According to ML-r2SCAN meta-GGA, tetragonal YNi₄Au₈ (space group No. 139) has a resistivity times mean free path along best axis of 14.3 ×10⁻¹⁶ Ω m².

At the ML-r2SCAN meta-GGA level, monoclinic Na₃MoO₃(VO₄) (space group No. 12) shows a strongest infrared line of 816 cm-1.

According to ML-r2SCAN meta-GGA, monoclinic O₃CuZn (space group No. 12) has a reflectance (550 nm) of 38.1 %.

At the ML-r2SCAN meta-GGA level, monoclinic Ca₂Ag₂Ge₃ (space group No. 12) shows a reflectance (650 nm) of 51.5 %.

At the ML-r2SCAN meta-GGA level, tetragonal Rb₂InRh₄Ge₃ (space group No. 115) shows an elastic constant (C33) of 64 GPa.

At the ML-r2SCAN meta-GGA level, Si2C2O (space group R-3m) shows an isochoric specific heat at 298 K of 0.721 J/(g K).

At the ML-r2SCAN+U and HSE06 level, trigonal Cs₃TaFe₂O₈ (space group No. 164) shows a total infrared intensity of 11857 km/mol.

According to ML-r2SCAN+rVV10 shifted to the HSE06 gap, monoclinic C₃H₄N₄O₂ (space group No. 14) has a refractive index at long wavelengths of 1.67.